# Machine-learning estimates for materials that may not exist

compound  functional  remark  predicted optical band gap E<sub>g</sub> from the Tauc plot [eV]
amorphous Ta65Pb35 oxide  ML-r²SCAN with HSE06's shift  a learned potential made the glass; this method failed a lab check  4.17
a-La-Ti-Zr-Ta-O (cation ratio La:Ti:Zr:Ta = 56:30:10:4)  ML-r²SCAN with HSE06's shift  a learned potential made the glass; this method failed a lab check  4.68
amorphous silver-germanium-tellurium (55 at.% Ag, 19 at.% Ge and 26 at.% Te)  ML-r²SCAN with HSE06's shift  a learned potential made the glass; this method failed a lab check  0.86
a-(Ta<sub>0.52</sub>Nb<sub>0.48</sub>)<sub>2</sub>O<sub>5</sub>  ML-r²SCAN with HSE06's shift  a learned potential made the glass; this method failed a lab check  4.29
amorphous Ti/Zr-doped P<sub>2</sub>O<sub>5</sub> (3 cation % Ti and 2 cation % Zr)  ML-r²SCAN with HSE06's shift  a learned potential made the glass; this method failed a lab check  5.24
a-Si-Hf-Mg-O (cation ratio Si:Hf:Mg = 68:27:5)  ML-r²SCAN with HSE06's shift  a learned potential made the glass; this method failed a lab check  6.27
amorphous Nb-doped ZrO<sub>2</sub> (18 cation % Nb)  ML-r²SCAN with HSE06's shift  a learned potential made the glass; this method failed a lab check  4.47
amorphous As35In31Se34  ML-r²SCAN with HSE06's shift  a learned potential made the glass; this method failed a lab check  0.83
amorphous B-doped Ta<sub>2</sub>O<sub>5</sub> (21 cation % B)  ML-r²SCAN with HSE06's shift  a learned potential made the glass; this method failed a lab check  4.74
amorphous Hf63B22Si15 oxynitride with 46% N  ML-r²SCAN with HSE06's shift  a learned potential made the glass; this method failed a lab check  3.69
amorphous Si73Ta14Te13 oxide  ML-r²SCAN with HSE06's shift  a learned potential made the glass; this method failed a lab check  4.78
amorphous Hf87Co13 oxide  ML-r²SCAN with HSE06's shift  a learned potential made the glass; this method failed a lab check  4.54
a-Ca-Si-P-Sc-O (cation ratio Ca:Si:P:Sc = 42:30:16:12)  ML-r²SCAN with HSE06's shift  a learned potential made the glass; this method failed a lab check  6.36
amorphous Ga56Zr39Ni5 oxide  ML-r²SCAN with HSE06's shift  a learned potential made the glass; this method failed a lab check  4.68
a-W<sub>23.9</sub>Ta<sub>10.2</sub>O<sub>3.3</sub>N<sub>62.6</sub>  ML-r²SCAN with HSE06's shift  a learned potential made the glass; this method failed a lab check  2.84
a-Si-Al-B-O (cation ratio Si:Al:B = 68:16:16)  ML-r²SCAN with HSE06's shift  a learned potential made the glass; this method failed a lab check  7.35
amorphous indium-arsenic-selenium (15 at.% In, 22 at.% As and 63 at.% Se)  ML-r²SCAN with HSE06's shift  a learned potential made the glass; this method failed a lab check  1.50
amorphous Y57B43 oxynitride with 40% N  ML-r²SCAN with HSE06's shift  a learned potential made the glass; this method failed a lab check  4.03
amorphous germanium-arsenic-phosphorus-tellurium (58 at.% Ge, 4 at.% As, 11 at.% P and 27 at.% Te)  ML-r²SCAN with HSE06's shift  a learned potential made the glass; this method failed a lab check  0.31
amorphous Ba-doped ZrO<sub>2</sub> (21 cation % Ba)  ML-r²SCAN with HSE06's shift  a learned potential made the glass; this method failed a lab check  5.22
a-Zr<sub>31</sub>Mg<sub>5.4</sub>Sr<sub>1.9</sub>O<sub>46.3</sub>N<sub>15.4</sub>  ML-r²SCAN with HSE06's shift  a learned potential made the glass; this method failed a lab check  3.55
amorphous Ge39Si9Te23S29  ML-r²SCAN with HSE06's shift  a learned potential made the glass; this method failed a lab check  0.73
a-Al-Sc-Hf-O (cation ratio Al:Sc:Hf = 50:32:18)  ML-r²SCAN with HSE06's shift  a learned potential made the glass; this method failed a lab check  5.74
amorphous Bi/Zr-doped Al<sub>2</sub>O<sub>3</sub> (15 cation % Bi and 7 cation % Zr)  ML-r²SCAN with HSE06's shift  a learned potential made the glass; this method failed a lab check  4.50